Task: estimate the ML-r2SCAN+rVV10 result for LiSrTl2F5 [Cmc21].
Answer: formation energy from the elements -2.91 eV/atom

Q: What does ML-r²SCAN give for ScSiPd14 [P1]?
A: The formation energy from the elements is -0.33 eV/atom.

Task: estimate the ML-r²SCAN result for Fe2Zn3Ta2 [C2/m].
Answer: formation energy from the elements 0.02 eV/atom

Q: What does ML-r2SCAN+rVV10 give for Mg12Li6Si5Te24 [I-4]?
A: The formation energy from the elements is -0.74 eV/atom.